Estimates, from a fitted model

Columns: ML-estimated c lattice parameter [nm]; ML-estimated bulk modulus K [GPa]; ML-estimated thermal conductivity [W/m·K]; ML-estimated Debye temperature [K]
In6OsO12 (R-3) 1.04, 180, 3.67, 406
Sc₃Ni₄B₄C₃ (I4/mmm) 1.44, 180, 28.5, 574
K₄Ta₈SiP₄O₃₄ (P4̄m2) 0.83, 90, 2.37, 411
Co5NB2 (I4/mcm) 0.88, 230, 14.9, 485
Zr₅.₉₅Cr₀.₆₈V₀.₁₇Te₂.₂ (P6̄2m) 0.422, 110, 4.40, 283
SrZnAsF (P4/nmm) 0.87, 62, 2.31, 324
Sr₂CuTe₀.₂₅W₀.₇₅O₆ (I4/m) 0.84, 140, 2.41, 373
Na2GeMoO6 (R3) 1.61, 62, 2.82, 401
Cu6BiO12 (R-3) 1.13, 140, 6.6, 443
Ca₃PrRhO₆ (R3̄c) 1.16, 130, 1.86, 460
ScMnPO (P4/nmm) 0.87, 100, 4.99, 393
CeRu2O2 (P4/nmm) 0.78, 180, 5.01, 352
Na₂Cd (I4/mmm) 1.03, 14, 45.3, 166
Mn0.97Sb0.03S2 (P-3m1) 0.59, 58, 3.65, 334
BaErZnSb₂ (P3̄m1) 0.87, 45, 1.13, 210
BaLaPdIrO6 (I4/mcm) 0.98, 140, 2.39, 319